The room-temperature ML-estimated characteristic Debye temperature of PCu₃Te₄ [P4̄3m] comes to 194 K.

Yes — the room-temperature ML-estimated lattice component of the thermal conductivity of Ga0.3Al0.7P is 53 W/(m K).

Furthermore, RbAuS2 exhibits an ML-estimated linear thermal expansion coefficient of 26 ppm/K.

BeCr₂O₀.₃₂Se₃.₆₈ (RT): ML-estimated band gap = 0.8 eV

Hf₂Ag₆O₇ -> ML-estimated coefficient of thermal conductivity: 2.2 W/(m K)

Caption: TiPd₂Au (Fm3̄m) unit cell. ML-estimated enthalpy of formation: -0.52 eV/atom.

Similarly, the ML-estimated band gap E_g of GdBSb₂O₄S₄ is 2.4 eV.

As discussed, the ML-estimated room-temperature thermal conductivity of K₃InP₂O₈ is 3.10 W/(m K).

Correction: the ML-estimated band gap of BiSBr₀.₈₅F₀.₁₅ is 1.96 eV.

The ML-estimated bulk modulus K of LaAlPd₄ is on the order of 120 GPa.

The ML-estimated band gap of Zn₀.₄₈Cd₂.₅₂P₂ (space group P4₂/nmc), for what it's worth, is 0.76 eV.

Worth remembering: PTe₃ has an ML-estimated highest phonon frequency of 10 THz.